{"formula": "L-Mg2NF", "case": "lithium on the magnesium site", "xc": "ML-r2SCAN with HSE06 band edges", "remark": "further charges may be stable", "trap level Et − Ev (+/0) [eV]": 0.40}
{"formula": "Cu2HgSiTe4", "sg": "I-42m", "case": "silicon on the mercury site", "xc": "ML-HSE", "remark": "further charges may be stable", "trap level Et − Ev (+/0) [eV]": 0.42}
{"formula": "Mg3Be2Cd3Te8", "sg": "P4mm", "case": "cadmium on the tellurium site", "xc": "ML-DD-RSH-CAM", "remark": "further charges may be stable", "trap level Et − Ev (+/0) [eV]": 1.52}
{"formula": "AlN", "sg": "P63mc", "case": "zinc on the aluminum site", "xc": "ML-r2SCAN with HSE06 band edges", "remark": "further charges may be stable", "trap level Et − Ev (+/0) [eV]": 0.30}
{"formula": "BaIn2O4", "sg": "P21/c", "case": "interstitial H", "xc": "ML-DD-RSH-CAM", "remark": "further charges may be stable", "trap level Et − Ev (+/0) [eV]": 3.80}
{"formula": "Ba2InSbO6", "sg": "Fm-3m", "case": "copper at an interstitial site", "xc": "ML-HSE", "remark": "further charges may be stable", "trap level Et − Ev (+/0) [eV]": 2.69}
{"formula": "La2Mo2O9", "sg": "P-1", "case": "La on Mo's site", "xc": "ML-r2SCAN with HSE06 band edges", "remark": "further charges may be stable", "trap level Et − Ev (+/0) [eV]": 1.51}
{"formula": "Ba4MgSi2N6", "sg": "Fddd", "case": "sulfur on the nitrogen site", "xc": "ML-HSE", "remark": "further charges may be stable", "trap level Et − Ev (+/0) [eV]": 2.47}